AgPdF4 in No. 14 / ML-r2SCAN / effective mass of holes 2.99 m₀